# Neural-network predictions for materials that may not exist

When FeSnSc2O6 (space group P-1, #2) is calculated with ML-r2SCAN+U, the vibrational free energy at 600 K is -40 meV per atom. When RbSr(CO3)F (space group P-6m2) is calculated with ML-DFT-r2SCAN, the vibrational free energy at 600 K is -76 meV per atom. We ran ML-r2SCAN+U on Sn8Ni5Ca12O30 (space group Pc, #7) and found that its vibrational free energy at 600 K is -68 meV per atom. When Ca4As2Se (space group Fd-3m, #227) is calculated with ML-r2SCAN+rVV10, the vibrational free energy at 600 K is -169 meV per atom.